Estimated by a model fitted to DFT

zinc-blende GaP [F-43m], Ge on Ga's site next to S on P's site
functional: surrogate DFT-HSE06
binding energy (positive if they attract) (Ge_Ga(+1) + S_P(+1) + 2 e⁻ → Ge_Ga–S_P(0)): 0.23 eV

low quartz (silicon dioxide), defect pair of Mg incorporated on the Si sublattice and a Na interstitial defect
functional: ML-DFT-HSE06
binding energy (positive if they attract) (Fermi level at mid-gap): 2.6 eV